Estimates, from a fitted model

# ML-estimated elastic constant C44 [GPa]; ML-estimated formation enthalpy [eV atom⁻¹]; ML-estimated thermal conductivity k [W/(m K)]; ML-estimated modulus of rigidity [GPa]
GeC = 180 0.12 536 164
Ir3 Sb1 = 76 -0.08 15.8 98
Si3Sb1.74Te5.26 = 22 -0.18 1.16 16.7
Ba0.99Sr0.01H2O2 [P-3m1] = 13 -1.96 3.45 17.4
As1 O7 Sc1 Zn3 = 44 -2.21 2.97 44.8
C0.6Sn0.4 = 90 0.69 61 100
Cl1 F1 Ni1 = 14 -1.60 5.1 23.6
Pb1 V1 = 53 0.07 4.66 47.0
Lu3Sn = 37 -0.53 9.5 33.6
Ta0.96W0.04 = 80 -0.02 43.4 73
Ge0.096W0.904 = 130 0.01 20.1 130
Ca0.98Mn0.992Mg0.022Fe0.0012Te0.0048C2O6 = 38 -2.16 3.84 41.4
Ir2B0.8Si0.2 = 110 -0.25 13.3 105
Bi0.2Sb0.8 = 28 -0.04 8.0 19.4
Cr1 Cu1 Ni1 = 100 0.03 26.9 71
LaCoAl = 31 -0.38 5.9 28.7